At the ML-r2SCAN, quasi-harmonic to first order level, C4SbZr6 (#63) shows a mean linear thermal expansion at 300 K by r2SCAN of 6.4 10⁻⁶/K.
According to ML-r²SCAN, Co2MnSi (Fm-3m) has a mean linear thermal expansion at 300 K of 8.5 ppm/K.
According to ML-r2SCAN, quasi-harmonic to first order, GeO12Pt3Si2 (#152) has a mean linear thermal expansion at 300 K by r2SCAN of 4.2 10⁻⁶/K.
At the ML-r2SCAN, quasi-harmonic to first order level, InNi3 (#8) shows a mean linear thermal expansion at 300 K by r2SCAN of 13.7 10⁻⁶/K.
According to ML-r2SCAN, quasi-harmonic to first order, AgSrCu (Cmcm) has a mean linear thermal expansion at 300 K by r2SCAN of 20.3 10⁻⁶/K.
At the ML-r²SCAN level, U5Mo (P6mm) shows a mean linear thermal expansion at 300 K of 8.5 ppm/K.
At the ML-r2SCAN, quasi-harmonic to first order level, Ca3MgNi4 (#194) shows a mean linear thermal expansion at 300 K by r2SCAN of 14.9 10⁻⁶/K.
At the ML-r²SCAN level, As3Pd (#124) shows a mean linear thermal expansion at 300 K of 10.7 ppm/K.
At the ML-r2SCAN, quasi-harmonic to first order level, Ti2ThGe (R-3m) shows a mean linear thermal expansion at 300 K by r2SCAN of 8.9 10⁻⁶/K.
According to ML-r²SCAN, FeRuV6 (#200) has a mean linear thermal expansion at 300 K of 6.7 ppm/K.
At the ML-r2SCAN, quasi-harmonic to first order level, AlPd (#194) shows a mean linear thermal expansion at 300 K by r2SCAN of 10.9 10⁻⁶/K.
At the ML-r2SCAN, quasi-harmonic to first order level, UPtAl (P-62m) shows a mean linear thermal expansion at 300 K by r2SCAN of 9.7 10⁻⁶/K.